Every entry in this file is a machine-learned estimate of what the listed functional would return, not a calculated or measured result. Some random noise has been added.

The estimated HSE06 value of the defect-pair binding energy for one H atom in an interstitial position in the first coordination shell of S substituting for Si in SiGe (remark: all defects neutral) is about 1.47 eV.
[estimated HSE06] The pair stabilization energy (energy saved by combining two neutral defects into a neutral complex) for the Sb_Ge substitutional defect immediately neighbouring the Ga-on-Ge substitution in Ge is about 1.1 eV.
Next is the defect in Ge (Fd-3m) made by adding a single Ag interstitial to a cluster of one C substituted next to a vacancy (remark: all defects neutral), where estimated HSE06 puts the interstitial trapping energy at about 4.2 eV.
System: a complex of Bi on the Ge sublattice and the Cl-on-Ge substitution at nearest-neighbour separation in germanium (remark: all defects neutral); functional: estimated HSE06; defect-defect binding energy: 1.40 eV.
